Output of a DFT surrogate.

We ran ML-r²SCAN on Ag5PdZn6 in Immm and found that its plasma frequency is 8.19 eV.
When BaSrMg2Sn2 in R32 is calculated with ML-r²SCAN, the plasma frequency is 0.82 eV.
When BaMg6Ag2 in P4/mmm is calculated with ML-r²SCAN, the plasma frequency is 5.66 eV.
When Si16 Ta7 W1 in F222 is calculated with ML-r²SCAN, the plasma frequency is 3.17 eV.
We ran ML-r²SCAN on Ag2 Tm2 Y5 Zn16 in Pmmm and found that its plasma frequency is 3.71 eV.
When Ge1 Mn2 Ni6 Pt2 Zr1 in F-43m is calculated with ML-r²SCAN, the plasma frequency is 3.14 eV.
We ran ML-r²SCAN on Au1 Cr2 N1 Sn1 in Cmcm and found that its plasma frequency is 2.79 eV.
We ran ML-r²SCAN on Al1 Mg1 Zn1 in P4/mmm and found that its plasma frequency is 8.69 eV.
We ran ML-r²SCAN on Au4 Cu1 Ni1 Th1 U1 in R3 and found that its plasma frequency is 2.44 eV.
When C3 Cu2 Sr2 in P-3m1 is calculated with ML-r²SCAN, the plasma frequency is 3.24 eV.
When Ag1 La2 Nb1 Sc1 Sn2 in P4mm is calculated with ML-r²SCAN, the plasma frequency is 2.33 eV.
We ran ML-r²SCAN+rVV10 on Y8As3Se4 in C2/m and found that its plasma frequency is 2.89 eV.